Crystal; Symmetry; System; Functional; Remark; Result
Sr10AlGaGe4; Cmmm; -; ML-GGA-PBEsol; -; predicted Eg 0.0 eV
Mg6CaSn(YO3)6; R-3; -; ML-r²SCANh; -; electronic contribution to the dielectric constant 3.4
crystalline Zr3TiN4 on amorphous HfSiO4 with 4.5 O/nm² between them; -; -; ML-r²SCAN; a learned potential made the glass; W_sep (unrelaxed) 3.3 J/m^2
rock-salt HoAs(100)/tetragonal SnO(001) contact; -; -; ML-r²SCAN+rVV10 with HSE06 band edges; "this method failed a lab check; 4f levels left out"; n-type SBH -0.1 eV
Fm-3m CsH(100) on C2/c LuNbO4(22-1); -; -; ML-r²SCAN+rVV10 with HSE06 band edges; -; VBO (CsH relative to LuNbO4) 2.6 eV
a-Se-P-Na (12 at.% P and 5 at.% Na, balance Se); -; -; ML-r²SCAN+rVV10; a learned potential made the glass; mass density 4.0 g cm⁻³
Ti3GeH2; P6_3/mmc; (0001) facet; ML-r²SCAN; -; r²SCAN adsorption energy of OH -2.6 eV
Hf4TiRh5; P4/mmm; -; ML-r²SCAN; -; plasma energy ħω_p 5.1 eV
HoRhO3; Pnma; -; ML-r²SCAN+U and HSE06; -; electronic contribution to the dielectric constant 6.3
PtGe on GaN(000-1); -; -; ML-r²SCAN; -; interface energy E_int 1.4 J/m^2
HfRh3 on a H-terminated diamond(111) substrate; -; -; ML-r²SCAN; -; interface energy E_int 0.9 J/m^2
YPdCuSn2; I-4m2; -; ML-r²SCAN; -; plasma energy ħω_p 5.4 eV